# Surrogate-model predictions for real and hypothetical materials

Task: estimate the ML-r2SCAN meta-GGA result for a neutral vacancy on the Zn sublattice in rhombohedral Zn2Rh7In3 (R-3m, #166) (zinc chemical potential at its upper limit).
Answer: defect formation energy 1.84 eV

Q: What does ML-r2SCAN meta-GGA give for a neutral Ra vacancy in Ra3Ti2O7 (I4/mmm) (Ra-rich)?
A: The defect formation energy is 8.13 eV.

Q: What does ML-r2SCAN meta-GGA give for a neutral N vacancy in Cr3Zn2N (P4132) (N-rich)?
A: The defect formation energy is 2.59 eV.

Q: What does ML-r2SCAN meta-GGA give for a neutral N vacancy in PtTaN2 (P63/mmc) (N-rich)?
A: The defect formation energy is 0.75 eV.

Q: What does ML-r2SCAN meta-GGA give for a neutral C vacancy in In3C (P-3m1) (C-rich)?
A: The defect formation energy is 1.74 eV.

Task: estimate the ML-r²SCAN+rVV10 result for a neutral vacancy on the Se sublattice in monoclinic BiHf3Se4 (C2/m, #12) (selenium chemical potential at its upper limit).
Answer: defect formation energy 3.80 eV

Task: estimate the ML-r²SCAN+rVV10 result for a neutral S vacancy in Pt35SnS36 (Pmm2) (S-rich).
Answer: defect formation energy 2.85 eV

Task: estimate the ML-r2SCAN meta-GGA result for a neutral vacancy on the vanadium sublattice in hexagonal MnVGe (P-62m, #189) (vanadium chemical potential at its upper limit).
Answer: defect formation energy 1.76 eV

Task: estimate the ML-r2SCAN meta-GGA result for a neutral Ge vacancy in Ta4Ru7Ge6 (Im-3m) (Ge-rich).
Answer: defect formation energy 1.91 eV

Q: What does ML-r2SCAN meta-GGA give for a neutral vacancy on the O sublattice in orthorhombic AgSc4LiO8 (Cmmm, #65) (oxygen chemical potential at its upper limit)?
A: The defect formation energy is 1.70 eV.

Task: estimate the ML-r2SCAN meta-GGA result for a neutral vacancy on the W sublattice in tetragonal WRaO4 (I41/a, #88) (tungsten chemical potential at its upper limit).
Answer: defect formation energy 13.12 eV

Q: What does ML-r2SCAN meta-GGA give for a neutral La vacancy in La3AuO (Pm-3m) (La-rich)?
A: The defect formation energy is 1.20 eV.